Within ML-r2SCAN+rVV10, CdSiAs2 (101) with a HfO2 (010) [Pbca] overlayer is found to have an interface dipole of 0.10 eV. R-3m Sb2Te3(0001) on Cmcm SnSe(010) was studied in ML-r2SCAN+rVV10, where its interface dipole equals 0.14 eV. Within ML-r2SCAN+rVV10, P-1 CaGe2O5(100) on R-3m YOF(01-12), fit 2 is found to have an interface dipole of 0.57 eV. I-4 ZnAl2Te4(100) on R-3m KDyS2(10-14) was studied in ML-r2SCAN+rVV10, where its interface dipole equals 0.07 eV. Within ML-r2SCAN+rVV10, RbErO2 (10-14) with a cubic GaN (110) overlayer is found to have an interface dipole of 2.79 eV. NdBO3 (101) with a PtAs2 (100) overlayer, lattice match 3 was studied in ML-r2SCAN+rVV10, where its interface dipole equals 1.55 eV. cubic SrZrO3 (110) with a Ta2O5 (100) overlayer was studied in ML-r2SCAN+rVV10, where its interface dipole equals 1.79 eV. Ba2PdF6 (100) with a rhombohedral GeTe (11-20) overlayer, lattice match 2 was studied in ML-r2SCAN+rVV10, where its interface dipole equals 0.35 eV. I-43m Li3NbO4(100) on Pbam Ca2SnO4(101) was studied in ML-r2SCAN+rVV10, where its interface dipole equals 0.62 eV. Fddd BaAu2P4(111) on P42/mnm CoF2(100) was studied in ML-r2SCAN+rVV10, where its interface dipole equals -1.02 eV. Ge (111) with a FePt (100) overlayer was studied in ML-r2SCAN+rVV10, where its interface dipole equals -0.20 eV. Pnma YF3(010) on F-43m SiC(100) was studied in ML-r2SCAN+rVV10, where its interface dipole equals -1.56 eV.